Approximate values: calculated results with some random noise added.

In approximate r2SCAN, the diffusion activation energy Q associated with migration of the Ru_Rh–V_Rh pair in Rh (metallic rhodium) is 3.57 eV.
As for Sc_Si–C_Si in 4H-carborundum, the pairing energy for neutral defects (positive means attraction) with approximate HSE06 comes out at about 0.13 eV.
For a (101̄5) grain boundary in ruthenium with oxygen occupying interstitial position 1, the segregation energy per defect expected from approximate r2SCAN (Ansatz, relaxing) is -2.2 eV.
Applied to P_Si–Ga_Si in Si (elemental silicon), approximate HSE06 gives the pairing energy for neutral defects (positive means attraction) as 2.11 eV.
